Surrogate-model predictions

We ran ML-estimated r2SCAN+rVV10 on P-6m2 TaN(10-10) on P-3m1 Ti2O(01-11) and found that its separation work is 3.6 J/m².

When K(100) deposited on Hf₂Si(101) is calculated with ML-estimated r2SCAN+rVV10, the separation work is 0.76 J/m².

We ran ML-estimated r2SCAN+rVV10 on Fm-3m Ir(110) on I4/mmm TiH2(112) and found that its separation work is 3.96 J/m².

We ran ML-estimated r2SCAN+rVV10 on a Pd(001) coating on rock salt-type KCl(110) (remark: this method failed a lab check: a work of adhesion's change between two substrates) and found that its ideal work of separation (W_sep) is 0.65 J/m².

We ran ML-estimated r2SCAN+rVV10 on orthorhombic BiVO₄(001) deposited on Ca₂GeO₄(010) and found that its separation work is 1.36 J/m².

We ran ML-estimated r2SCAN+rVV10 on NbSe₂(0001) deposited on rhombohedral GeTe(112̄0) (remark: this method failed a lab check: work of separation) and found that its separation work is 0.43 J/m².

We ran ML-estimated r2SCAN+rVV10 on Cr(110) deposited on TaB₂(101̄2) and found that its separation work is 4.65 J/m².

We ran ML-estimated r2SCAN+rVV10 on HoTl(100) deposited on MgCl₂(0001) (remark: this method failed a lab check: work of separation) and found that its separation work is 0.44 J/m².